Provenance: each value below was estimated by a machine-learned model emulating the named method, and none was calculated or measured. Some random noise has been added.

With estimated r2SCAN, the segregation energy (minimum dopant energy over interface sites minus its energy within the semiconductor) for In substituting for Si at the boundary between Si(111) and a film of V3B2 (remark: an idealized interface) is -1.4 eV.
The estimated HSE06 functional places the binding energy (cost of moving the two defects far apart, all species neutral) for substitutional Pd on the Si site adjacent to B occupying one Si site in SiGe, ordered as zinc blende (the real alloy is random) at about 0.33 eV.
What does estimated r2SCAN+rVV10 give for the relaxed separation energy per unit area of V(110) on Hf-ended SrHfO3(101) (orthorhombic perovskite structure) with 1.1e15 N atoms per square centimetre between them (remark: this method failed a lab check: a work of adhesion's change between two substrates)? 1.5 J/m2.
Checked the estimated r2SCAN segregation energy (energy change on moving the dopant from inside the semiconductor to its most stable interface site) for substitutional Sb at an interface site in the ZrSi/Si(110) stack (remark: an idealized interface) and got about -0.94 eV.
Next is Zn on the Si sublattice at the boundary between Si(001) and a film of Pt2Sn3 (remark: an idealized interface), where estimated r2SCAN puts the best-site segregation energy (interface minus semiconductor interior) at -2.0 eV.
